Calculated results with some random noise added

zinc-blende GaP, C_i migration, q = +2
functional: approximate r2SCAN
E_m (3D): 0.85 eV

bixbyite In2O3, (Ga_In + H_i) complex
functional: approximate HSE06
binding energy (Fermi energy at mid-gap, positive means attraction): 0.56 eV

m-HfO2, (Mg_Hf + H_i) complex
functional: approximate HSE06
remark: the host may rearrange around Mg_Hf–H_i(+1)
ε(1+/1-) − E_v: 1.25 eV

2H-AlN, (Mg_Al + Zr_Al) complex
functional: approximate HSE06
binding energy (Mg_Al^0 + Zr_Al^1+ → (Mg_Al–Zr_Al)^1+, positive means attraction): 0.68 eV

wurtzite BeO, (B_Be + H_i) complex
functional: approximate HSE06
ε(0/2-) − E_v: 7.65 eV

alpha-Al2O3, (Zr_Al + Zr_Al) complex
functional: approximate HSE06
binding energy (Zr_Al^1- + Zr_Al^0 → (Zr_Al–Zr_Al)^1-, positive means attraction): 2 eV

HfO4Zr (Pc, No. 7), (Al_Zr + La_Hf) complex, ordered alloy
functional: approximate HSE06
remark: the host may rearrange around Al_Zr–La_Hf(+2); the host may rearrange around Al_Zr(+1); the host may rearrange around La_Hf(+1)
binding energy (Al_Zr^1+ + La_Hf^1+ → (Al_Zr–La_Hf)^2+, positive means attraction): 1.39 eV

hexagonal BN, (Al_B + v_B) complex
functional: approximate HSE06
remark: Al_B–v_B(0) has rearranged away from the named sites
ε(0/1-) − E_v: 3.51 eV

B4 OZn, (Na_Zn + S_O) complex
functional: approximate HSE06
remark: Na_Zn–S_O(+5) can rearrange into a lower defect; the host may rearrange around Na_Zn–S_O(+5); Na_Zn–S_O(+5) may not be converged
ε(5+/3+) − E_v: 0.52 eV

CuAu-I ordered As2GaIn (P-4m2, No. 115), (Si_In + Si_In) complex, ordered alloy
functional: approximate HSE06
binding energy (neutral pair from neutral constituents, positive means attraction): -0.33 eV

cubic O3Sc2, (N_O + N_O) complex
functional: approximate HSE06
binding energy (N_O^1+ + N_O^2+ → (N_O–N_O)^3+, positive means attraction): 3.72 eV

wurtzite GaN, (F_i + F_i) complex
functional: approximate HSE06
remark: the host may rearrange around F_i–F_i(+1)
ε(1+/1-) − E_v: 1.81 eV

zinc-blende SZn, (H_i + H_i) complex
functional: approximate HSE06
binding energy (neutral pair from neutral constituents, positive means attraction): 4.18 eV

SnO2 (P42/mnm), Ti migration by the interstitial mechanism, rutile, charge +3, unpaired electrons: 1
functional: approximate r2SCAN
remark: At the lowest form or the saddle a carrier is only weakly bound, and spreads over much of the supercell
E_mig along [0 0 1]: 0.52 eV

zinc-blende InP, (N_P + Sn_In) complex
functional: approximate HSE06
binding energy (neutral pair from neutral constituents, positive means attraction): 0.2 eV

rhombohedral perovskite AlLaO3, (Ca_La + H_i) complex
functional: approximate HSE06
ε(1+/0) − E_v: 0.07 eV

zircon-type HfO4Si, (Y_Hf + Y_Hf) complex
functional: approximate HSE06
binding energy (neutral pair from neutral constituents, positive means attraction): 0.76 eV

2H-MoS2 (P63/mmc), F on S's site next to Ti on Mo's site
functional: approximate HSE06
binding energy (neutral pair from neutral constituents, positive means attraction): 1.68 eV

3C-CSi, B_i migration, q = +1
functional: approximate r2SCAN
remark: The lowest form's or the saddle's largest moves, in the smaller cell and then in HSE06, add up to over 0.8 Å, so HSE06's value is less sure
E_m (3D): 0.87 eV

Ru (P63/mmc), Sn migration by the vacancy mechanism, hcp, on Ru's site, paired with a vacancy of Ru
functional: approximate r2SCAN
migration energy along at least the [1 0 0] direction: 2.44 eV

zinc-blende AsB, Si_i migration, q = 0
functional: approximate HSE06
E_m (3D): 1.95 eV

zinc-blende AsGa (F-43m, No. 216), (S_As + v_Ga) complex
functional: approximate HSE06
remark: v_Ga can rearrange into a lower defect
binding energy (neutral pair from neutral constituents, positive means attraction): 2.34 eV

cubic O3Y2 (Ia-3, No. 206), (F_O + Hf_Y) complex
functional: approximate HSE06
binding energy (neutral pair from neutral constituents, positive means attraction): 0.1 eV

diamond (C), (Sn_C + Sn_C) complex
functional: approximate HSE06
remark: Sn_C–Sn_C(0) may not be converged; Sn_C–Sn_C(-2) may not be converged
ε(0/2-) − E_v: 4.91 eV